Formula, Functional, Remark, Mean bond length [Å]
Ti0.41Zr0.38La0.21O1.895 glass, ML-r2SCAN+rVV10, a learned potential made the glass, 2.164
Si0.33Al0.28B0.29Ga0.1O1.665 glass, ML-r2SCAN+rVV10, a learned potential made the glass, 1.636
B0.52Si0.31Ge0.17O1.74 glass, ML-r2SCAN+rVV10, a learned potential made the glass, 1.519
amorphous Si63Al19W12Mg6 oxide, ML-r2SCAN+rVV10, a learned potential made the glass, 1.712
As39Ge6Se55 glass, ML-r2SCAN+rVV10, a learned potential made the glass, 2.426
glassy B8Fe49Nb15Zr28, ML-r2SCAN, a learned potential made the glass, 2.789
"AlSrOxNy glass (Al:Sr = 97:3, O:N = 66:34)", ML-r2SCAN+rVV10, a learned potential made the glass, 1.879
amorphous C84H16 at 1.945 g/cm³, ML-r2SCAN+rVV10, a learned potential made the glass, 1.451
B37Co49Si14 glass, ML-r2SCAN, a learned potential made the glass, 2.294
La0.45Zr0.43B0.12O1.715 glass, ML-r2SCAN+rVV10, a learned potential made the glass, 2.280
B70C17N13 glass (mass density 2.099 g cm⁻³), ML-r2SCAN+rVV10, a learned potential made the glass, 1.675
"SiAlSrOxNy glass (Si:Al:Sr = 62:35:3, O:N = 44:56)", ML-r2SCAN+rVV10, a learned potential made the glass, 1.811
amorphous Fe29As16Sn40S15, ML-r2SCAN+rVV10, a learned potential made the glass, 2.661
amorphous Te5Se95, ML-r2SCAN+rVV10, a learned potential made the glass, 2.388
Al0.5Bi0.4Si0.1O1.55 glass, ML-r2SCAN+rVV10, a learned potential made the glass, 2.008
Ge27Se61Te12 glass, ML-r2SCAN+rVV10, a learned potential made the glass, 2.419